Values estimated by a neural network for materials that may not exist

Calculations on O5SbSrTi in P-1, triclinic with ML-r²SCAN+U shifted to the HSE06 gap yield a birefringence at 589 nm of 0.18.
With ML-r²SCAN, we obtain for Ag3O2ZnZr12 in Ibam, orthorhombic a Q_LSP (−ε′/ε″) at 633 nm of 0.1.
Calculations on CuLiMnO2 in P4_122, tetragonal with ML-r²SCAN yield a net magnetization of 0.00 μ_B/atom.
With ML-r²SCAN, we obtain for AuGa3O6 in Pbca, orthorhombic a cell volume per atom of 11 Å3/atom.
Calculations on Cl2Ni2O8SrTe3 in P2_1/c, monoclinic with ML-r²SCAN+U shifted to the HSE06 gap yield a birefringence in the long-wavelength limit of 0.10.
Calculations on CaY2Si6 in P6/mmm with ML-r²SCAN yield a mean ε2 over 800–2500 nm (interband only, no Drude term) of 50.
With ML-r²SCAN, we obtain for AgCa3In2 in Cmmm, orthorhombic an ε″ (interband, 1.25 eV) of 12.
With ML-r²SCAN, we obtain for AlCr8Zr3 in P3m1, trigonal an rms Fermi velocity ⟨v_F²⟩^(1/2) of 1.7 ×10⁵ m/s.
Calculations on Ba3CoRhO6 in C2 (at 300 K) with ML-r²SCAN+U yield a median MFP of heat-carrying phonons of 16 nm.
Calculations on Ba2O5RbV in I4/mcm, tetragonal with ML-r²SCAN yield a pressure derivative of the band gap of -31 meV/GPa.
With ML-r²SCAN, we obtain for MoNSn3 in Cmcm, orthorhombic a TD of 281 K.
With ML-r²SCAN, we obtain for La2Mn2O3Se2 in I4/mmm, tetragonal a theoretical minimum κL of 0.83 W/m·K.